Crystal & Space group & System & Method & E$_{f}$ (close antisite pair) [eV] \\
\hline
SnYCsTe$_{3}$ & P2$_{1}$/m & Sn/Cs site exchange, charge: 0 & ML-r²SCAN+rVV10 & 1.50 \\
Ce$_{5}$Si$_{3}$ & P6$_{3}$/mcm & Si/Ce site exchange, charge: 0 & ML-r2SCAN & 3.29 \\
RuV$_{3}$Mn$_{2}$ & P6$_{3}$/mmc & Ru/V site exchange, charge: 0 & ML-r2SCAN & 0.26 \\
Ca$_{2}$AcGe$_{4}$PdRu & R3m & Pd/Ge site exchange, charge: 0 & ML-r2SCAN & 0.33 \\
Al$_{7}$GaO$_{12}$ & R$\bar{3}$ & Ga/Al site exchange, charge: 0 & ML-r2SCAN & 0.03 \\
PbNb$_{2}$Ta$_{2}$Sr$_{2}$O$_{13}$ & P$\bar{1}$ & Pb/Ta site exchange, charge: 0 & ML-r2SCAN & 2.52 \\
Be2V7AsIr & Cmm2 & V and Ir on each other's sites, charge: 0 & ML-r2SCAN & 0.24 \\
CoLa$_{3}$Ge & P2$_{1}$/m & Ge/La site exchange, charge: 0 & ML-r2SCAN & 2.85 \\
Na3VO4 & C2/c & Na and V on each other's sites, charge: 0 & ML-r2SCAN & 4.15 \\
Hg3ZnS4 & C2/m & Hg and Zn on each other's sites, charge: 0 & ML-r2SCAN & 0.02 \\
AuAg$_{2}$Ca & P2$_{1}$/c & Ag/Au site exchange, charge: 0 & ML-r2SCAN & 0.09 \\
Al$_{2}$Ni$_{2}$Ca & I4/mmm & Al/Ni site exchange, charge: 0 & ML-r2SCAN & 1.21 \\
SiAsSe$_{3}$ & R$\bar{3}$ & As/Si site exchange, charge: 0 & ML-r²SCAN+rVV10 & 1.72 \\
AlGa$_{3}$Sb$_{4}$ & P$\bar{4}$3m & Al/Ga site exchange, charge: 0 & ML-r²SCAN+rVV10 & -0.01 \\
Ga3Fe3CoIr2Rh & P21/m & Rh and Fe on each other's sites, charge: 0 & ML-r2SCAN & 0.03 \\
Bi$_{2}$In$_{7}$Mg$_{4}$NaCs & R3 & Bi/In site exchange, charge: 0 & ML-r2SCAN & 0.05 \\